Machine-learning estimates, not calculations

| compound | theory | remark | result |
|---|---|---|---|
| Pm$\bar{3}$m ScPd$_{3}$ (110) on top of Pmn2$_{1}$ WTe$_{2}$ (001) | ML-r2SCAN+rVV10 | - | ideal work of separation (W$_{sep}$) 1.5 J/m^2 |
| R$\bar{3}$m As (0001) on top of P6$_{3}$/mmc Zr (0001) | ML-r2SCAN+rVV10 | - | ideal work of separation (W$_{sep}$) 2 J/m^2 |
| P4/nmm CuMnAs (001) on top of P6$_{3}$/mmc Mg (10$\bar{1}$0) | ML-r2SCAN+rVV10 | - | ideal work of separation (W$_{sep}$) 2.3 J/m^2 |
| Fm$\bar{3}$m ScAs (100) on top of I$\bar{4}$3m Li$_{3}$NbO$_{4}$ (100) | ML-r2SCAN+rVV10 | this method failed a lab check: work of separation | ideal work of separation (W$_{sep}$) 0.7 J/m^2 |
| I4/mmm TiAl3(001) on Fd-3m PrPt2(100) | ML-r2SCAN+rVV10 | - | ideal work of separation (W$_{sep}$) 3.8 J/m^2 |
| Pa$\bar{3}$ PtAs$_{2}$ (100) on top of Pm$\bar{3}$m Na$_{3}$OCl (100) | ML-r2SCAN+rVV10 | - | ideal work of separation (W$_{sep}$) 1.4 J/m^2 |
| Cmcm HfSi2(001) on Fd-3m LaMg2(110) | ML-r2SCAN+rVV10 | - | ideal work of separation (W$_{sep}$) 2.3 J/m^2 |
| Fm$\bar{3}$m HfN (100) on top of Ccce AuSn$_{4}$ (010) | ML-r2SCAN+rVV10 | - | ideal work of separation (W$_{sep}$) 1.5 J/m^2 |
| P4/nmm AgLaOS(102) on Fm-3m CsH(100) | ML-r2SCAN+rVV10 | - | ideal work of separation (W$_{sep}$) 0.6 J/m^2 |
| Fd$\bar{3}$m LaRu$_{2}$ (110) on top of Pnma SrRuO$_{3}$ (100) | ML-r2SCAN+rVV10 | - | ideal work of separation (W$_{sep}$) 3.6 J/m^2 |
| Fm$\bar{3}$m Co$_{2}$MnGa (100) on top of Fm$\bar{3}$m Au (111) | ML-r2SCAN+rVV10 | - | ideal work of separation (W$_{sep}$) 3.3 J/m^2 |
| P6/mmm YB2(10-11) on P-3m1 Nd2O3(0001) | ML-r2SCAN+rVV10 | this method failed a lab check: work of separation | ideal work of separation (W$_{sep}$) 1.5 J/m^2 |
| Fm-3m Ir2P(111) on R-3c Ga2O3(0001) | ML-r2SCAN+rVV10 | this method failed a lab check: work of separation | ideal work of separation (W$_{sep}$) 1.2 J/m^2 |
| C2/m TiO(20-1) on I213 Hg3S2Cl2(100) | ML-r2SCAN+rVV10 | this method failed a lab check: work of separation | ideal work of separation (W$_{sep}$) 2.1 J/m^2 |
| Pnnm NiSb$_{2}$ (010) on top of Pnma Rb$_{2}$ZnCl$_{4}$ (010) | ML-r2SCAN+rVV10 | this method failed a lab check: work of separation | ideal work of separation (W$_{sep}$) 0.2 J/m^2 |
| P6$_{3}$/mmc ZrNi$_{3}$ (0001) on top of Cmce Ba$_{2}$PdF$_{6}$ (100) | ML-r2SCAN+rVV10 | this method failed a lab check: work of separation | ideal work of separation (W$_{sep}$) 1.6 J/m^2 |
| Pm$\bar{3}$m LaPb$_{3}$ (100) on top of Pnma PdSi (101) | ML-r2SCAN+rVV10 | - | ideal work of separation (W$_{sep}$) 2 J/m^2 |
| Fd$\bar{3}$m ZrW$_{2}$ (100) on top of Fd$\bar{3}$m Si (100) | ML-r2SCAN+rVV10 | this method failed a lab check: work of separation | ideal work of separation (W$_{sep}$) 4.6 J/m^2 |
| Sr (111)/N-terminated Ti$_{3}$AlN (001) interface | ML-r2SCAN+rVV10 | this method has passed no lab check, and failed one on pairs that react | separation work 1.3 J/m^2 |
| P6$_{2}$22 TaGe$_{2}$ (0001) on top of P6$_{3}$mc CdSe (0001)A | ML-r2SCAN+rVV10 | this method failed a lab check: work of separation | ideal work of separation (W$_{sep}$) 1.1 J/m^2 |
| I4/mmm NbPd$_{3}$ (101) on top of Pnma Ru$_{2}$Si (100) | ML-r2SCAN+rVV10 | - | ideal work of separation (W$_{sep}$) 6 J/m^2 |
| Pm$\bar{3}$m CoAl (110) on top of P6$_{3}$/mmc NbSe$_{2}$ (0001) | ML-r2SCAN+rVV10 | - | ideal work of separation (W$_{sep}$) 1.5 J/m^2 |
| Fm-3m Pt(100) on Fm-3m SrPo(100) | ML-r2SCAN+rVV10 | this method failed a lab check: work of separation | ideal work of separation (W$_{sep}$) 1.9 J/m^2 |
| P$\bar{4}$2$_{1}$c Pd$_{4}$Se (100) on top of P6$_{3}$/mmc Zr$_{2}$InN (0001) | ML-r2SCAN+rVV10 | - | ideal work of separation (W$_{sep}$) 4.8 J/m^2 |